Predictions of a model fitted to DFT for real and hypothetical materials.

Task: estimate the ML-r²SCAN result for ScNi6Ge6 (space group P6/mmm).
Answer: fraction of daylight transmitted by a 10-nm-thick film 23.8 %